Output of a DFT surrogate for possibly hypothetical materials (not simulated directly):

We ran ML-HSE06 on BaYCuTeS2 (space group Imm2, No. 44) and found that its predicted bandgap energy is 1.37 eV.
We ran ML-r2SCAN with HSE06 band edges on Si(100) with an AuPb2 overlayer, with Mg segregated at the interface (remark: this method failed a lab check) and found that its Schottky barrier to the conduction band is 0.58 eV.
We ran ML-r2SCAN+rVV10 on the (110) surface of FrK2CaH5 (space group Immm) and found that its E_vac − E_VBM is 3.81 eV.
We ran ML-r2SCAN on Zn3Pb3I4Cl2O3 (space group P-1, No. 2) and found that its predicted bandgap energy is 3.13 eV.
When Se on S's site in Cs2Ni3S4 (space group P63/mmc) (in the growth that favours it most) is calculated with ML-r2SCAN+rVV10 with HSE06 band edges (remark: further charges may be stable), the defect formation energy at mid-gap is 0.18 eV.
When Bi3TaO7 (space group P-1, No. 2) is calculated with ML-r2SCAN, the shear modulus is 48.7 GPa.
When Ca7Ta3O15 (space group P1) is calculated with ML-r2SCAN, the formation energy is -3.23 eV/atom.
We ran ML-r2SCAN on NbGa3 (space group I-4, No. 82) and found that its ħω_p is 1.81 eV.
When the Hf_Co–Co_Hf double antisite in HfCoBN (space group P4/nmm, No. 129) (charge: 0) is calculated with ML-r2SCAN, the E_f (close antisite pair) is 5.34 eV.
When VNi5Mg2 (space group Pmma, No. 51) is calculated with ML-r2SCAN, the ħω_p is 2.59 eV.
We ran ML-r2SCAN on Ba2Pt3Zn4Sn (space group P-4m2) and found that its ħω_p is 3.80 eV.
We ran ML-r2SCAN on the (112) surface plane of Hf3Sn (space group I4/mmm, No. 139) and found that its surface energy is 1.58 J/m^2.
When V on Zn's site in CdZnTe2 (space group I-42d) is calculated with ML-DD-RSH-CAM (remark: further charges may be stable), the (+/0) charge transition level above the VBM is 0.79 eV.
We ran ML-r2SCAN+rVV10 on SrLaAuTe3 (space group Pnma, No. 62) and found that its effective mass of holes is 0.61 m0.
When ordered Na0.5Li0.5ZrSe2 (space group P1, No. 1) is calculated with ML-r2SCAN+rVV10, the shear modulus is 36.3 GPa.
When cubic InAs(110) deposited on tetragonal LiOH(001) is calculated with ML-r2SCAN+rVV10 with HSE06 band edges, the valence band offset ΔEv (positive if lower in LiOH) is 1.35 eV.